Properties predicted by machine learning for materials that may not exist (not calculations).

ML-r2SCAN+U and HSE06 gives SrV3(BO3)4 (P1, no. 1) a high-frequency dielectric constant of 4.29.

ML-r²SCAN gives Ag3BO3 (R-3c, no. 167) an electronic dielectric permittivity ε_el (r2SCAN meta-GGA) of 4.89.

ML-r²SCAN predicts that Na8Bi2Se (Immm, no. 71) has an electronic dielectric permittivity ε_el (r2SCAN meta-GGA) of 8.02.

ML-r²SCAN predicts that Ba2WO5 (P4mm) has a high-frequency dielectric constant of 3.65.

ML-HSE06, on the structure from r2SCAN+rVV10 gives Tl14Ga3Te2S22 (Cc, no. 9) an optical dielectric constant ε_∞ calculated with HSE06 of 7.52.

ML-r²SCAN gives Sc3Nb6GaBi12O39 (C2/m, no. 12) an electronic dielectric permittivity ε_el (r2SCAN meta-GGA) of 5.99.

ML-HSE06 predicts that Li4PdIrO6 (C2, no. 5) has a high-frequency dielectric constant of 5.88.

ML-PBEsol+U gives CaAgFeF6 (P42nm, no. 102) a high-frequency dielectric constant of 2.71.

ML-r²SCAN predicts that Cs3Tm2(AsO4)3 (P1, no. 1) has an electronic dielectric permittivity ε_el (r2SCAN meta-GGA) of 2.95.

ML-r²SCAN predicts that Si20BC18N (Pmm2, no. 25) has a high-frequency dielectric constant of 6.84.

ML-r2SCAN and r2SCAN+rVV10 gives BaIn2Se4 (Cccm, no. 66) a high-frequency dielectric constant of 5.74.

ML-HSE06 predicts that BaLaAsS (R3m, no. 160) has a high-frequency dielectric constant of 7.53.

ML-r²SCAN predicts that BiTiNbO6 (P1, no. 1) has a high-frequency dielectric constant of 5.61.

ML-r²SCAN gives KAlW2O8 (R-3m, no. 166) an electronic dielectric permittivity ε_el (r2SCAN meta-GGA) of 2.76.

ML-r²SCAN gives Ti3GeO8 (I-42m, no. 121) a high-frequency dielectric constant of 5.84.

ML-r²SCAN gives RbNbO(O2) (C2/m, no. 12) an electronic dielectric permittivity ε_el (r2SCAN meta-GGA) of 3.62.

ML-r²SCAN predicts that Al35P36H3 (P3m1) has a high-frequency dielectric constant of 7.32.

ML-HSE06 gives LiGaSi26Ge7 (P-1, no. 2) a high-frequency dielectric constant of 12.3.

ML-r2SCAN and r2SCAN+rVV10 predicts that In2Ge2S3 (P2221) has a high-frequency dielectric constant of 11.6.

ML-HSE06 predicts that TlTbSe2 (R-3m) has a high-frequency dielectric constant of 7.23.

ML-r²SCAN predicts that Tl3NbS4 (P-62c, no. 190) has a high-frequency dielectric constant of 6.63.

ML-r²SCAN predicts that BaB4S7 (Pmn21, no. 31) has a high-frequency dielectric constant of 5.85.

ML-PBEsol+U gives Ni3V2S8 (Cmce, no. 64) a high-frequency dielectric constant of 13.7.

ML-HSE06+D3 predicts that AsSBr (R3m, no. 160) has a high-frequency dielectric constant of 8.7.

ML-HSE06 gives Sr2Ga2Se5 (P1, no. 1) a high-frequency dielectric constant of 5.57.

ML-r²SCAN predicts that Na2LiNp3S6 (C2/m) has an electronic dielectric permittivity ε_el (r2SCAN meta-GGA) of 6.85.

ML-r²SCAN gives TlIn3O3(OH)5Br (Pmn21, no. 31) an electronic dielectric permittivity ε_el (r2SCAN meta-GGA) of 4.00.

ML-HSE06, on the structure from r2SCAN+U gives Ba2VO4 (P21/c, no. 14) a high-frequency dielectric constant of 3.68.

ML-HSE06 predicts that CaMgNiH4 (P213, no. 198) has a high-frequency dielectric constant of 5.96.

ML-HSE06 gives Bi4O4ICl3 (P4mm, no. 99) a high-frequency dielectric constant of 5.79.

ML-HSE06 predicts that CuGe2Ir2AuS8 (P63mc, no. 186) has a high-frequency dielectric constant of 10.3.

ML-r²SCAN predicts that InGa2AlS6 (C2/c, no. 15) has an electronic dielectric permittivity ε_el (r2SCAN meta-GGA) of 6.25.